Surrogate-model predictions for known or invented materials (not calculations):

## orthorhombic YMg3Ga2 (space group Immm, No. 71)
ML-r2SCAN results
formation energy: -0.37 eV per atom

## monoclinic Cs2MoSe2S2 (space group P2_1/c, No. 14)
ML-r2SCAN+rVV10 results
remark: without LO-TO splitting
highest zone-center phonon: 481 cm⁻¹

## GaN(0001)/Ta2Co interface
ML-r2SCAN with HSE06 band edges results
remark: this method failed a lab check
electron barrier: 0.46 eV

## tetragonal Dy3Er9InNi2Pd2 (space group P4/mbm, No. 127)
ML-r2SCAN results
phonon-limited resistivity at 300 K: 171 μΩ cm

## monoclinic HgCdO2(11-1) with a half-Heusler DyNiSb(110) overlayer
ML-r2SCAN+rVV10 results
remark: this method failed a lab check
work of separation: 2.06 J/m²

## Mg2MoO4 (space group I4/mmm), (110) surface
ML-PBEsol results
surface energy: 0.99 J/m²

## monoclinic Sr2U3ZnBiSb5 (space group Cm, No. 8)
ML-r2SCAN+rVV10 results
plasma frequency: 1.47 eV

## Sb(0001) deposited on cuprite-type Cu2O(111)
ML-r2SCAN+rVV10 with HSE06 band edges results
electron barrier: 1.01 eV

## cubic Hf3Ir5 (space group Im-3m, No. 229)
ML-r2SCAN results
predicted band gap: 0.00 eV

## amorphous 59.4ZnO·29B2O3·11.6GeO2
ML-r2SCAN+rVV10 results
remark: a learned potential made the glass
formation energy: -2.07 eV/atom

## fcc Au(110) with a trigonal Sb2Te(0001) overlayer
ML-r2SCAN+rVV10 results
remark: this method failed a lab check
work of separation: 1.22 J/m²

## amorphous Si20As4Te23Se53
an ML model of a learned potential results
density: 3.90 g/cm³

## orthorhombic Ba6Ga4AsPdPt4 (space group Aea2, No. 41)
ML-r2SCAN results
bulk modulus: 48.4 GPa

## GaN(000-1)/Cr3Ga interface
ML-r2SCAN results
interface energy: 2.28 J/m²

## Fm-3m LaMg3(111) on P41212 SiO2(100)
ML-r2SCAN+rVV10 with HSE06 band edges results
remark: this method failed a lab check
electron barrier: 2.08 eV

## orthorhombic Y3TiN4 (space group Pmc2_1, No. 26)
ML-r2SCAN results
formation energy: -1.82 eV per atom

## tetragonal Li3CaSi3B2C12 (space group P4_122, No. 91)
ML-r2SCAN results
electronic permittivity by r2SCAN: 7.71

## orthorhombic Ho2MgIr2Si3 (space group Cmmm, No. 65)
ML-r2SCAN results
bulk modulus: 129 GPa

## amorphous 77Nb2O5·12Y2O3·7Bi2O3·4Al2O3
ML-r2SCAN+rVV10 results
remark: a learned potential made the glass
formation energy: -2.90 eV/atom

## (0 1 1) orthorhombic AgGaSeTe surface (space group I2_12_12_1, No. 24)
ML-r2SCAN results
surface energy: 0.30 J/m²

## amorphous As41Ge4Se43S12
ML-r2SCAN+D3 results
remark: a learned potential made the glass
formation energy: -0.04 eV/atom

## RbAg2 (space group P6/mmm), (30-31) surface
ML-r2SCAN results
work function: 2.55 eV

## TiN(100)/1L-SnSe junction
ML-r2SCAN+rVV10 results
unrelaxed work of separation: 0.79 J/m²

## LaGa0.5Al0.5O3/PbGe0.75Zr0.25O3 interface on a (001) NaTaO3 substrate
an ML model of a dielectric-dependent hybrid + spin-orbit coupling results
remark: this method failed a lab check
hole barrier from the first layer into the second: -0.92 eV

## (1 1 1) orthorhombic Cu3PSe3S surface (space group Pmn2_1, No. 31)
ML-r2SCAN results
adsorption energy of Cl by r2SCAN: -0.33 eV

## amorphous Ga29Ge22S49
ML-HSE06 results
remark: a learned potential made the glass
predicted gap without tail states: 2.35 eV

## monolayer SnS2 on PtTe2
ML-r2SCAN+rVV10 results
unrelaxed work of separation: 0.26 J/m²

## (1 0 0) orthorhombic BaSrSb2O7 surface (space group Immm, No. 71), from the bulk band edges
ML-HSE06 results
ionization energy: 6.97 eV

## spinel MgCr2S4
ML-r2SCAN and PBEsol+U results
electronic permittivity: 7.95

## C28H34N4O2 (space group P-1)
ML-r2SCAN+rVV10 results
shear modulus: 5.7 GPa

## tetragonal Rh2Au (space group P4/nmm, No. 129)
ML-r2SCAN results
phonon-limited resistivity at 300 K: 11.1 μΩ cm

## Ga0.5In0.5P/AlSb interface on a (001) GaAs substrate
ML-HSE06 + spin-orbit coupling results
remark: this method failed a lab check
electron barrier from the first layer into the second: -0.16 eV